{"compound": "InAs/GaP heterostructure, strained to Zn₀.₈₁₂₅Cd₀.₁₈₇₅S (110)", "method": "ML-HSE06 + SOC", "remark": "this method failed a lab check", "CBM of GaP relative to InAs [eV]": 1.03}
{"compound": "Zr₂RhB₂ (0 1 1) surface", "space_group": "Immm, No. 71", "method": "ML-r2SCAN meta-GGA", "work function [eV]": 3.44}
{"compound": "LaPdZn₂ (1 7 1) surface", "space_group": "Cmcm, No. 63", "method": "ML-r2SCAN meta-GGA", "work function [eV]": 3.43}
{"compound": "Rb₂Fe₂O₃", "space_group": "Cm, No. 8", "method": "ML-r2SCAN+U", "estimated Eg [eV]": 1.86}
{"compound": "Mg4AsPO", "space_group": "I4mm", "method": "ML-r2SCAN meta-GGA", "remark": "without LO-TO splitting", "highest optical phonon frequency at Γ [cm⁻¹]": 496}
{"compound": "CoCr₂SeS₃ (1 1 1) surface", "space_group": "Imm2, No. 44", "method": "ML-r2SCAN meta-GGA", "ionization potential [eV]": 5.58}
{"compound": "Ag2FeGaO4", "space_group": "P-3m1", "method": "ML-r2SCAN+U and HSE06", "static dielectric constant": 11.5}
{"compound": "a-Zr₉Ge₂₁Si₃₉P₃₁ (at.%)", "method": "ML-r2SCAN meta-GGA", "remark": "a learned potential made the glass", "energy of formation from the elements [eV/atom]": -0.03}
{"compound": "LaScMg₂ (3 1 1) surface", "space_group": "Fm3̄m, No. 225", "method": "ML-r2SCAN meta-GGA", "surface energy γ [J/m^2]": 0.96}
{"compound": "Y5Sc4Al2Se8S2", "space_group": "P-4", "method": "ML-r2SCAN meta-GGA", "estimated Eg [eV]": 0.00}
{"compound": "Cr₃GeN (1 0 0) surface", "space_group": "P4̄2₁m, No. 113", "method": "ML-DFT (PBEsol)", "work function [eV]": 4.10}
{"compound": "TlScF₆", "space_group": "R3̄, No. 148", "method": "ML-r2SCAN, without spin-orbit coupling, averaged at 300 K", "mean hole effective mass mh* [m_e]": 6.4}